At the ML-r²SCAN+rVV10 with HSE06 band edges level, the CuAl2(110)/ZnSe(110) interface (remark: this method failed a lab check) shows an electron barrier of 0.80 eV.

According to ML-r2SCAN, Hf2Ni2AlBi (I-42d, No. 122) has a mean electron mass of 0.61 m_e.

According to ML-r2SCAN, the Lu4ZnO2 (11-24) surface (P6_3/mmc, No. 194) has a work function of 3.20 eV.

According to ML-HSE06, the (10-1) surface of Na3CrF6 (P21/c) (from the bulk band edges) has an ionization energy of 7.89 eV.

At the ML-r²SCAN+rVV10 with HSE06 band edges level, V on Mg's site in MgCdGe2As4 (I-4) (remark: further charges may be stable) shows a transition level above valence band (+1/0) of 0.61 eV.

At the ML-r2SCAN level, the Nb6MnFe (2 1 0) surface (Pm-3, No. 200) shows a work function of 4.00 eV.

At the ML-r²SCAN+rVV10 level, In(101)/ζ-Fe2N-structured W2C(101) (remark: this method failed a lab check) shows a work of separation of 2.46 J/m².

At the ML-r2SCAN level, the Cs9Rb3Cu12Bi8 (0 1 0) surface (Cc, No. 9) shows an ionization energy of 2.50 eV.

According to ML-HSE06, Sn on In's site in Bi4In2S9 (P-3c1) (remark: further charges may be stable) has a transition level above valence band (0/-1) of 1.05 eV.

According to ML-r2SCAN, Hf2MnRh (Fm-3m) has a shear modulus of 92 GPa.

At the ML-r2SCAN level, a neutral Os vacancy in CoOs (Ibam) (Os-rich) shows a defect formation energy of 2.04 eV.

According to ML-r²SCAN+U, a neutral Cu vacancy in CuO (Fm-3m) (Cu-rich) has a defect formation energy of 1.72 eV.

According to ML-r²SCAN+rVV10, a-SiO2-P2O5-La2O3 (molar ratio 94.2:3.2:2.6) (remark: a learned potential made the glass) has a Young's modulus of 64 GPa.

At the ML-r²SCAN+rVV10 with HSE06 band edges level, the BeSe(110)/BaMoO4(112) heterointerface shows a valence offset (film less substrate) of 3.23 eV.

According to an ML model of a dielectric-dependent hybrid+SOC, SrZr0.25Hf0.75O3/NaTa0.5Nb0.5O3 on SrHf0.25Ti0.75O3(001) (remark: this method failed a lab check) has an electron barrier from the first layer into the second of -2.21 eV.

According to ML-r2SCAN, SiO2 with a CaW overlayer (remark: a learned potential made the glass; this method failed a lab check) has an effective work function of 3.00 eV.